Crystal & Space group & Case & Functional & Result \\
\hline
orthorhombic Al$_{3}$Co$_{2}$La & Cmcm & - & ML-DFT (r2SCAN) & formation energy -0.42 eV per atom \\
monoclinic KB$_{2}$F$_{7}$ & C2 & (010) surface & ML-DFT (r2SCAN) & surface energy 0.15 J/m² \\